Surrogate-model predictions

{"compound": "germanium", "system": "diffusing C interstitials carrying total charge +2", "method": "estimated r2SCAN", "diffusion barrier [eV]": 0.66}
{"compound": "Si2N2O", "space_group": "Cmc21", "system": "diffusing W interstitials in the +3 charge state, orthorhombic", "method": "surrogate r2SCAN", "energy barrier for diffusion (excluding formation) [eV]": 1.12}
{"compound": "wurtzite AlN", "system": "K(Al) diffusing via V(Al) with charge -5", "method": "surrogate r2SCAN", "migration enthalpy [eV]": 2.72}
{"compound": "α-quartz SiO2", "system": "Cu(i) with charge +2", "method": "surrogate r2SCAN", "hopping barrier for long-range diffusion [eV]": 0.13}
{"compound": "zinc-blende InP", "system": "diffusing Cu interstitials [+2]", "method": "ML-estimated r2SCAN", "migration enthalpy [eV]": 0.7}
{"compound": "quartz-type GeO2", "system": "C(O) diffusing via V(O) carrying total charge +2", "method": "ML-predicted HSE06", "energy barrier for diffusion (excluding formation) [eV]": 2.91}
{"compound": "hafnon, HfSiO4", "system": "W in interstitial configuration in charge state +3", "method": "ML-estimated HSE06", "hopping barrier for long-range diffusion [eV]": 1.08}
{"compound": "Al2O3", "space_group": "R-3c", "system": "Mn hopping via vacancies, corundum, on Al's site, paired with a vacancy of Al, charge +1", "method": "estimated r2SCAN", "kinetic barrier to long-range diffusion [eV]": 2.84}
{"compound": "WSe2", "space_group": "P63/mmc", "system": "+3 state of interstitial Sc, bulk 2H", "method": "ML-estimated HSE06", "activation energy for migration [eV]": 1.32}
{"compound": "GaSb", "system": "F(i) with charge +1, zinc-blende", "method": "estimated r2SCAN", "migration barrier [eV]": 0.87}
{"compound": "BeO", "system": "vacancy-mediated F_O (V_O partner) in the +1 charge state, wurtzite", "method": "ML-predicted r2SCAN", "diffusion barrier [eV]": 4.72}
{"compound": "bulk 2H-MoS2", "system": "Cl interstitial, q = -1", "method": "ML-predicted r2SCAN", "activation energy for migration [eV]": 0.93}
{"compound": "orthorhombic NiSi", "system": "Co_Si + V_Si complex", "method": "ML-r2SCAN", "migration energy [eV]": 1.8}
{"compound": "SnO2", "space_group": "P42/mnm", "system": "Be(Sn) diffusing via V(Sn) with charge -6, rutile", "method": "ML-estimated r2SCAN", "migration barrier [eV]": 1.89}
{"compound": "yttrium oxyfluoride", "space_group": "R-3m, rhombohedral", "system": "vanadium hopping between interstitial positions, rhombohedral, q=+3", "method": "ML-r2SCAN meta-GGA", "migration barrier [eV]": 1.56}
{"compound": "bixbyite Sc2O3", "system": "vacancy-mediated As_O (V_O partner) in charge state +1", "method": "ML-estimated r2SCAN", "activation energy for migration [eV]": 2.4}
{"compound": "TiO2", "space_group": "P42/mnm", "system": "Se migration by the interstitial mechanism, rutile, charge +2", "method": "surrogate r2SCAN", "long-range migration barrier [eV]": 1.18}
{"compound": "zinc-blende ZnTe", "system": "La_Zn-V_Zn pair [-1]", "method": "ML-estimated r2SCAN", "activation energy for migration [eV]": 1.64}
{"compound": "CoSi2", "system": "O_Si–V_Si complex, fluorite-type", "method": "estimated r2SCAN", "diffusion barrier [eV]": 1.93}
{"compound": "HfO2", "space_group": "#14", "system": "interstitial vanadium diffusion, monoclinic, 2+ charge state", "method": "ML-estimated r2SCAN", "migration barrier [eV]": 2.87}
{"compound": "rock-salt MgO", "system": "Cu_Mg + V_Mg complex in the -3 charge state", "method": "surrogate r2SCAN", "migration energy [eV]": 1.89}
{"compound": "LiTaO3", "space_group": "R3c", "system": "Mn_i with charge +3, rhombohedral", "method": "surrogate r2SCAN", "migration barrier [eV]": 1.82}
{"compound": "bixbyite Y2O3", "system": "S_O–V_O complex with charge -2", "method": "ML-estimated r2SCAN", "migration enthalpy [eV]": 3.13}
{"compound": "C", "space_group": "Fd-3m", "system": "substitutional Sr on the C sublattice diffusing with a C vacancy [+2], diamond-cubic", "method": "ML-r2SCAN", "activation energy for migration [eV]": 7.45}